Estimated by a model fitted to DFT

The complex formed by interstitial vanadium and Si at the In position in ZB InP was studied in ML-hybrid DFT (HSE06), where its binding energy (positive if they attract) (Si_In(+1) + vanadium_i(0) + e⁻ → Si_In–vanadium_i(0)) equals 0.35 eV.

Within surrogate HSE06, the As_O-V_Si pair in α-quartz SiO2 is found to have a fixed-charge binding energy for As_O(+1) + v_Si(0) → As_O–v_Si(+1) of 8.79 eV.

Within ML-predicted HSE06, a Fe atom occupying an Y site beside Al substituting for Y in bixbyite Y2O3 is found to have a charge-conserving binding energy for Al_Y(-1) + Fe_Y(-2) → Al_Y–Fe_Y(-3) of 0.11 eV.

Within ML-predicted HSE06, O at an interstitial site immediately neighbouring S at a site normally held by O in theta-Al2O3 is found to have a defect-pair binding energy for S_O(+3) + O_i(+1) → S_O–O_i(+4) of 2.15 eV.

Within estimated HSE06, the C_O-Ca_In complex in bixbyite In2O3 is found to have a binding energy (Fermi level at the host's own trapped hole's level) of 2.44 eV.

Within ML-predicted HSE06, the Ag-on-Hf substitution as a nearest neighbour of Lu at a site normally held by Hf in monoclinic HfO2 is found to have a binding energy (positive if they attract) (Ag_Hf(+1) + Lu_Hf(-1) → Ag_Hf–Lu_Hf(0)) of 0.79 eV.

Within ML-HSE06, Ca at a site normally held by Ga and Cu at an interstitial site on neighbouring sites in wurtzite GaN (P63mc) is found to have a charge-neutral pair binding energy of 3.6 eV.

Within surrogate HSE06, K at an In site paired with Re substituting for Ga in crystalline InGaZnO4, with Ga and Zn ordered in rows is found to have an energy released by the reaction K_In(-2) + Re_Ga(+3) → K_In–Re_Ga(+1) of 1.82 eV.

A single F interstitial next to an empty O lattice site in monoclinic ZrO2 was studied in ML-predicted HSE06, where its fixed-charge binding energy (q = 0) equals 1.1 eV.

Within ML-HSE06, substitutional As on the Al site directly beside substitutional Ga on the Al site in wurtzite AlN is found to have an energy gain upon As_Al(-2) + Ga_Al(0) → As_Al–Ga_Al(-2) of 0.09 eV.

Within ML-HSE06, B on C's site next to Sb on Si's site in 4H-SiC (P63mc) is found to have a binding energy of the neutral pair of 3.57 eV.

One N atom in an interstitial position immediately neighbouring the F_O substitutional defect in β-Ga2O3 was studied in surrogate HSE06, where its association energy for F_O(+1) + N_i(0) → F_O–N_i(+1) equals 0.13 eV.

Within surrogate HSE06, the Sn_Ge-N_i pair in diamond-cubic Ge is found to have a charge-neutral pair binding energy of 0.2 eV.

The Sn_Si-Be_i complex in silicon was studied in estimated HSE06, where its fixed-charge binding energy for Sn_Si(0) + Be_i(0) → Sn_Si–Be_i(0) equals 0.24 eV.

One Se atom in place of a host O atom immediately neighbouring substitutional N on the O site in wurtzite ZnO was studied in surrogate HSE06, where its complex binding energy, N_O(-1) + Se_O(0) → N_O–Se_O(-1) equals -0.01 eV.

The Ge_Zr-K_Zr complex in HfZrO4 (Pc) (an ordered alloy) was studied in estimated HSE06, where its energy lowering upon pairing, Ge_Zr(0) + K_Zr(-3) → Ge_Zr–K_Zr(-3) equals 0.74 eV.

A single Te atom replacing As next to Mo at a site normally held by Al in zinc-blende AlAs was studied in ML-estimated HSE06, where its E_B (neutral) equals 1.11 eV.

Within ML-predicted HSE06, P on As's site next to interstitial H in zinc-blende GaAs is found to have a stabilization energy of the pair in P_As(0) + H_i(-1) → P_As–H_i(-1) of 0.38 eV.

Within ML-predicted HSE06, an Y atom occupying a Ga site next to an O interstitial in cubic GaP is found to have a binding energy (positive if they attract) (between neutral defects) of 0.33 eV.

Nb occupying one Ga site directly beside substitutional Cl on the As site in CuAu-I ordered InGaAs2 (an ordered alloy) was studied in ML-estimated HSE06, where its association energy for Cl_As(0) + Nb_Ga(0) → Cl_As–Nb_Ga(0) equals 0.65 eV.

The Al_Si-Sn_Si pair in β-Si3N4 was studied in surrogate HSE06, where its stabilization energy of the pair in Al_Si(-1) + Sn_Si(-2) → Al_Si–Sn_Si(-3) equals -0.82 eV.

A complex of B in place of one Zn atom and a vacant S site in sphalerite (ZnS) was studied in ML-HSE06, where its neutral-state association energy equals 1.2 eV.

Within surrogate HSE06, a complex of titanium replacing a silicon atom and a nitrogen vacancy in orthorhombic Si2N2O is found to have an equilibrium binding energy at the valence band's top of 0.53 eV.